{"compound": "SiSe2(010)/RbNdSe2(10-14)", "method": "ML-r²SCAN+rVV10", "remark": "this method failed a lab check", "ideal work of separation (W_sep) [J/m^2]": 0.24}
{"compound": "film of Pt5Ga3 on AlGaSb2(110)", "method": "ML-r²SCAN", "γ_int [J/m^2]": -0.04}